Output of a DFT surrogate for real and hypothetical materials:

compound; functional; remark; V_t shift [V]
amorphous SiO2/HfO2 with an oxide layer of Nd; ML-DFT-r2SCAN; "a learned potential made the glass; this method failed a lab check; the HfO2 is largely crystalline"; -0.574
amorphous SiO2/HfO2 interface modified by an oxide layer of 75 at.% Lu and 25 at.% Nd on a cation basis; ML-DFT-r2SCAN; "a learned potential made the glass; this method failed a lab check; the HfO2 is largely crystalline"; -0.326
amorphous SiO2/HfO2 interface modified by an oxide layer of 75 at.% Lu and 25 at.% Th on a cation basis; ML-DFT-r2SCAN; "a learned potential made the glass; this method failed a lab check; the HfO2 is largely crystalline"; -0.255
amorphous SiO2/HfO2 interface modified by an oxide layer of 75 at.% Ti and 25 at.% La on a cation basis; ML-DFT-r2SCAN; "a learned potential made the glass; this method failed a lab check; the HfO2 is largely crystalline"; -0.219
amorphous SiO2/HfO2 interface modified by an oxide layer of 75 at.% Sm and 25 at.% V on a cation basis; ML-DFT-r2SCAN; "a learned potential made the glass; this method failed a lab check; the HfO2 is largely crystalline"; -0.378
amorphous SiO2/HfO2 interface modified by an oxide layer of 75 at.% Mg and 25 at.% Pb on a cation basis; ML-DFT-r2SCAN; "a learned potential made the glass; this method failed a lab check; the HfO2 is largely crystalline"; -0.549
amorphous SiO2/HfO2 interface modified by an oxide layer of 75 at.% Sr and 25 at.% Al on a cation basis; ML-DFT-r2SCAN; "a learned potential made the glass; this method failed a lab check; the HfO2 is largely crystalline"; -0.889
amorphous SiO2/HfO2 interface modified by an oxide layer of 75 at.% W and 25 at.% Sc on a cation basis; ML-DFT-r2SCAN; "a learned potential made the glass; this method failed a lab check; the HfO2 is largely crystalline"; -0.156
amorphous SiO2/HfO2 interface modified by an oxide layer of 75 at.% Gd and 25 at.% Ce on a cation basis; ML-DFT-r2SCAN; "a learned potential made the glass; this method failed a lab check; the HfO2 is largely crystalline"; -0.478
amorphous SiO2/HfO2 with an oxide layer of 50% Ba and 50% W, at 10.9×10¹⁴ cations/cm²; ML-DFT-r2SCAN; "a learned potential made the glass; this method failed a lab check; the HfO2 is largely crystalline"; -0.815
amorphous SiO2/HfO2 interface modified by an oxide layer of 75 at.% C and 25 at.% Nb on a cation basis; ML-DFT-r2SCAN; "a learned potential made the glass; this method failed a lab check; the HfO2 is largely crystalline"; -0.431
amorphous SiO2/HfO2 interface modified by an oxide layer of 75 at.% La and 25 at.% Lu on a cation basis; ML-DFT-r2SCAN; "a learned potential made the glass; this method failed a lab check; the HfO2 is largely crystalline"; -0.544
amorphous SiO2/HfO2 interface modified by an oxide layer of 75 at.% Nd and 25 at.% Nb on a cation basis; ML-DFT-r2SCAN; "a learned potential made the glass; this method failed a lab check; the HfO2 is largely crystalline"; -0.431
amorphous SiO2/HfO2 interface modified by an oxide layer of 75 at.% Ta and 25 at.% Tl on a cation basis; ML-DFT-r2SCAN; "a learned potential made the glass; this method failed a lab check; the HfO2 is largely crystalline"; -0.452
amorphous SiO2/HfO2 interface modified by an oxide layer of 75 at.% Ba and 25 at.% Lu on a cation basis; ML-DFT-r2SCAN; "a learned potential made the glass; this method failed a lab check; the HfO2 is largely crystalline"; -1.128
amorphous SiO2/HfO2 interface modified by an oxide layer of 75 at.% Pr and 25 at.% W on a cation basis; ML-DFT-r2SCAN; "a learned potential made the glass; this method failed a lab check; the HfO2 is largely crystalline"; -0.459
amorphous SiO2/HfO2 interface modified by an oxide layer of 75 at.% Cs and 25 at.% Zr on a cation basis; ML-DFT-r2SCAN; "a learned potential made the glass; this method failed a lab check; the HfO2 is largely crystalline"; -1.700
amorphous SiO2/HfO2 with an oxide layer of Ta, at 10.9×10¹⁴ cations/cm²; ML-DFT-r2SCAN; "a learned potential made the glass; this method failed a lab check; the HfO2 is largely crystalline"; -0.220
amorphous SiO2/HfO2 with an oxide layer of 75% P and 25% Pa; ML-DFT-r2SCAN; "a learned potential made the glass; this method failed a lab check; the HfO2 is largely crystalline"; -0.555
amorphous SiO2/HfO2 with an oxide layer of 75% Ac and 25% Pb; ML-DFT-r2SCAN; "a learned potential made the glass; this method failed a lab check; the HfO2 is largely crystalline"; -0.758
a-SiO2/vanadium oxide/a-HfO2 heterostructure with an interlayer cation sheet density of 3.6×10¹⁴ cm⁻²; ML-DFT-r2SCAN; "a learned potential made the glass; this method failed a lab check; the HfO2 is largely crystalline"; -0.233
amorphous SiO2/HfO2 interface modified by an oxide layer of 50 at.% Ca and 50 at.% La on a cation basis; ML-DFT-r2SCAN; "a learned potential made the glass; this method failed a lab check; the HfO2 is largely crystalline"; -0.789
amorphous SiO2/HfO2 interface modified by an oxide layer of 75 at.% Ce and 25 at.% W on a cation basis; ML-DFT-r2SCAN; "a learned potential made the glass; this method failed a lab check; the HfO2 is largely crystalline"; -0.487
amorphous SiO2/HfO2 interface modified by an oxide layer of 75 at.% La and 25 at.% Pa on a cation basis; ML-DFT-r2SCAN; "a learned potential made the glass; this method failed a lab check; the HfO2 is largely crystalline"; -0.466
amorphous SiO2/HfO2 interface modified by an oxide layer of 75 at.% Ti and 25 at.% Ho on a cation basis; ML-DFT-r2SCAN; "a learned potential made the glass; this method failed a lab check; the HfO2 is largely crystalline"; -0.111
amorphous SiO2/HfO2 with an oxide layer of 50% Cs and 50% Na; ML-DFT-r2SCAN; "a learned potential made the glass; this method failed a lab check; the HfO2 is largely crystalline"; -2.055
amorphous SiO2/HfO2 interface modified by an oxide layer of 75 at.% Mg and 25 at.% Ho on a cation basis; ML-DFT-r2SCAN; "a learned potential made the glass; this method failed a lab check; the HfO2 is largely crystalline"; -0.341
amorphous SiO2/HfO2 with an oxide layer of 75% Sr and 25% Ce; ML-DFT-r2SCAN; "a learned potential made the glass; this method failed a lab check; the HfO2 is largely crystalline"; -0.912
amorphous SiO2/HfO2 with an oxide layer of 50% Ga and 50% Th; ML-DFT-r2SCAN; "a learned potential made the glass; this method failed a lab check; the HfO2 is largely crystalline"; -0.144
a-SiO2/TbO_x/a-HfO2; ML-DFT-r2SCAN; "a learned potential made the glass; this method failed a lab check; the HfO2 is largely crystalline"; -0.410
a-SiO2/cesium oxide/a-HfO2 heterostructure with an interlayer cation sheet density of 3.6×10¹⁴ cm⁻²; ML-DFT-r2SCAN; "a learned potential made the glass; this method failed a lab check; the HfO2 is largely crystalline"; -2.185
a-SiO2/aluminum oxide/a-HfO2 heterostructure with an interlayer cation sheet density of 10.9×10¹⁴ cm⁻²; ML-DFT-r2SCAN; "a learned potential made the glass; this method failed a lab check; the HfO2 is largely crystalline"; 0.200